Machine-learning estimates, not calculations

- BAs (F-43m), +2 state of Ge on interstitial sites, zinc-blende: estimated HSE06 diffusion barrier 1.96 eV
- 4H-SiC, interstitial Cr next to interstitial O: estimated HSE06 stabilization energy of the pair in Cr_i(+1) + O_i(-2) → Cr_i–O_i(-1) 1.83 eV
- rutile GeO2, Cl_O-F_O complex: ML-predicted HSE06 (remark: shallow levels aren't counted) transition level above valence band (+2/0) 3.65 eV
- alpha-Al2O3 (R-3c), substitutional C on the O sublattice paired with a Li atom occupying an Al site: surrogate HSE06 binding energy (positive if they attract) (C_O(+4) + Li_Al(-1) → C_O–Li_Al(+3)) 5.06 eV
- bulk hexagonal BN, Al at a site normally held by B with the O-on-N substitution as its nearest neighbour: ML-estimated HSE06 (remark: shallow levels aren't counted) ε(0/-1) − E_V 3.9 eV
- hafnon (HfSiO4), La_Hf-Na_Hf pair: estimated HSE06 (remark: shallow levels aren't counted) ε(-2/-4) − E_V 2.05 eV
- wurtzite ZnO (P63mc), Sc on Zn's site next to Ti on Zn's site: estimated HSE06 (remark: shallow levels aren't counted) ε(+3/+2) − E_V 1.85 eV
- baddeleyite (ZrO2), In-on-Zr substitution and the Si_Zr substitutional defect side by side: surrogate HSE06 binding energy for In_Zr(-1) + Si_Zr(-2) → In_Zr–Si_Zr(-3) -0.1 eV
- GaN (P63mc), Ba on interstitial sites in charge state +2, wurtzite: ML-predicted r2SCAN activation energy for migration 1.23 eV
- Pt (Fm-3m), Ga_Pt-V_Pt pair, fcc: ML-r2SCAN hopping barrier for long-range diffusion 1.22 eV
- HfZrO4 (Pc), complex of As on the Hf site and a Zn_Hf substitution, an ordered alloy: ML-estimated HSE06 pair binding energy (As_Hf(+1) + Zn_Hf(-1) → As_Hf–Zn_Hf(0)) 0.63 eV
- α-quartz SiO2, Se(O) diffusing via V(O), q = 0: ML-estimated r2SCAN energy barrier for diffusion (excluding formation) 4.9 eV
- HfO2 (Pca21), +1 state of diffusing In interstitials, polar orthorhombic: ML-estimated HSE06 migration enthalpy 1.7 eV
- bulk 2H-MoS2, first-neighbour pair formed by the Br_S substitutional defect and a single S vacancy: ML-predicted HSE06 (remark: shallow levels aren't counted) ε(0/-1) referenced to the valence band edge 1.05 eV
- β-Si3N4, Na_Si-H_i pair: estimated HSE06 (remark: shallow levels aren't counted) transition level above valence band (0/-1) 1.44 eV
- diamond, Ag atom occupying a C site paired with an O_i interstitial: estimated HSE06 (remark: shallow levels aren't counted) +1/0 level relative to the VBM 1.05 eV